| formula | symmetry | case | theory | surface energy per unit area [J m⁻²] |
|---|---|---|---|---|
| WS$_{3}$ (tungsten trisulfide) | Ama2, #40 | (0 3 1) face | ML-r²SCAN+rVV10 | 0.17 |